Surrogate-model predictions

surrogate r2SCAN+rVV10 gives P-6m2 NbN(10-11) on I4/mmm La2BiO2(103) an ideal work of separation (W_sep) of 2 J m-2.